| Compound | Space group | System | Method | Remark | Result |
|---|---|---|---|---|---|
| Hf2NbBi | P4/mmm | - | ML-DFT (r2SCAN) | - | estimated band gap 0.00 eV |
| Co2Zr25Br48 | R3m | - | ML-hybrid DFT (HSE06) | - | electronic permittivity 6.48 |
| glassy Ag30Te23Zr47 | - | - | ML-r²SCAN+rVV10 | a learned potential made the glass | Young's modulus 64 GPa |
| RbAsBrF3(1 1 0) surface | No. 2 | - | ML-DFT (r2SCAN) | - | ionization energy 6.58 eV |
| InSbS4 | P312 | at 300 K | ML-DFT (r2SCAN) | - | isotopically pure lattice thermal conductivity 5.7 W/(m K) |
| elemental tantalum | No. 229 | single scandium impurity atom | ML-DFT (r2SCAN) | - | heat of solution from its element 0.85 eV |
| SrTi0.25Ge0.75O3/LaAl0.5Sc0.5O3 heterojunction, strained to KTaO3 (001) | - | - | an ML model of a dielectric-dependent hybrid + SOC | this method failed a lab check | electron barrier from the first layer into the second 2.26 eV |
| GeNdTl2(0 0 1) surface | No. 123 | - | an ML model of the study of adsorption in HSE06 (starting from r²SCAN's structures) | - | adsorption energy of H by HSE06 0.03 eV |
| Ti6C3Te2 | C2/m | Te and Ti on each other's sites, charge: 0 | ML-DFT (r2SCAN) | - | energy to exchange two nearby atoms 6.68 eV |
| Nb7VC8 | Fm-3m | - | ML-hybrid DFT (HSE06) | - | estimated band gap 0.00 eV |
| glassy Zr0.66W0.25Ga0.09O2.205 | - | - | ML-r²SCAN with HSE06's shift | a learned potential made the glass; this method failed a lab check | estimated Tauc gap 4.23 eV |
| NbIr contact to Si(100) | - | - | ML-DFT (r2SCAN) | - | interface energy 0.24 J/m² |
| Ca2Sn3O8 | C2/m | - | ML-DFT (r2SCAN) | without LO-TO splitting | top optical phonon 640 cm-1 |
| K2CuSbP3O12 | R-3 | - | ML-DFT (r2SCAN) | - | bulk modulus 49.9 GPa |
| Mn2Pd9Tl | P4/mmm | (113) surface | ML-DFT (r2SCAN) | - | surface energy 1.44 J/m2 |
| SrMn2O(PO4)2 | No. 5 | strontium diffusion via vacancies, ion charge: 2, path: the easiest | ML-HSE06 on a learned potential's paths | - | migration barrier 2.33 eV |
| La2Ga4O9 | Pbam | - | ML-DFT (r2SCAN) | - | mean lattice thermal conductivity with one isotope of each element at 300 K by the Boltzmann equation in r2SCAN 2.18 W/(m K) |
| BaMn10Ga3Fe2Ir7 | P3m1 | (10-12) surface | ML-DFT (r2SCAN) | - | work function 3.76 eV |
| SrCaBe4N4 | No. 125 | - | ML-DFT (r2SCAN) | - | electronic permittivity by r2SCAN 4.68 |
| CoSbGeO5 | No. 50 | - | ML-DFT (r2SCAN) | - | mean electron mass 0.92 m_e |
| Co2TaGe | Fm-3m | Co and Ta on each other's sites, charge: 0 | ML-DFT (r2SCAN) | - | energy to exchange two nearby atoms 1.32 eV |
| calcium pyroselenite | No. 55 | lithium incorporated on the calcium sublattice | ML-DD-RSH-CAM | further charges may be stable | transition level above valence band (0/-1) 1.60 eV |
| Sr4Sn4TeW3O24 | Cmc21 | - | ML-hybrid DFT (HSE06) | - | electronic permittivity 3.67 |
| elemental ruthenium | No. 194 | single yttrium impurity atom | ML-DFT (r2SCAN) | - | heat of solution from its element 1.63 eV |
| HfW4C5 | No. 119 | - | ML-r²SCAN, from the Fermi surface | - | mean plasma frequency 3.44 eV |
| PbTiO3/SrTi0.75Ge0.25O3 heterojunction, strained to AgNbO3 (001) | - | - | an ML model of a dielectric-dependent hybrid + SOC | this method failed a lab check | electron barrier from the first layer into the second 0.18 eV |
| PtSnAl | No. 166 | - | ML-DFT (r2SCAN) | - | estimated band gap 0.00 eV |
| Ba5Nd3F19 | No. 74 | - | ML-hybrid DFT (HSE06) | 4f levels left out | estimated band gap 8.87 eV |
| Pr2Ir3B5 | Ibam | - | ML-DFT (r2SCAN) | 4f levels left out | estimated band gap 0.00 eV |
| Pm-3m TiTc(110)/P-3m1 CaMg2Sb2(0001) | - | - | ML-r²SCAN+rVV10 with HSE06 band edges | this method failed a lab check | electron barrier 0.29 eV |
| Mg3Sc2GaCu10Si6 | No. 71 | - | ML-DFT (r2SCAN) | - | plasma frequency 3.85 eV |
| neodymium oxide fluoride | No. 14 | F_O + O_F antisite pair, charge: 0 | ML-DFT (r2SCAN) | - | energy to exchange two nearby atoms 0.63 eV |